Estimates for ideal, clean interfaces

P6/mmm YSi2 (10-11) on Cmcm HfTe5 (021) was studied in ML-estimated r2SCAN+rVV10, where its work of separation (WoS) equals 0.8 J/m2.